Estimates, from a fitted model

# ML-estimated Young modulus [GPa]
Cr4ZrF4N | 145
Ir0.0168Ti0.2632Ta0.69V0.03C | 503
InNi0.2Pd0.8 | 102
Er2Y2Ho2Si6O21 | 171
Ni3Zn | 182
SbAgCdSe3 | 37.1
Pt0.14Ir0.86 | 431
Cu5Ni | 151
LiMgCd0.94Co0.06Ge | 73
Ta0.33Fe0.3015Co0.0335Al0.335 | 249
Pr(AlC)2 | 257
Ti0.7965V0.0885Cr0.112O0.0018 | 97
Zr0.58W0.42C | 457
HgSe0.8Te0.2 | 39.1
Nb0.33Fe0.36Pd0.09Ga0.22 | 227
Lu2GeO5 | 148
Fe3.3Ge0.7N0.95 (I4/mcm) | 186
Nd2Ge2O7 | 148
Li3Sn | 49.3
Cr3Zr2Sr3C2 | 92
Cr1.8Fe0.2AlC | 247
MnSiAu2 | 73
Hf0.06Nb0.94C0.964 | 471
Pd8As3 | 79